Estimated by a model fitted to DFT

| Crystal | Functional | Interface separation energy [J/m^2] |
|---|---|---|
| MgI2(0001)/SnSe(010) [Cmcm] | surrogate r²SCAN+rVV10 | 0.2 |
| P6/mmm YGa2(10-11) on P63/mmc Tm(0001) | surrogate r²SCAN+rVV10 | 2.6 |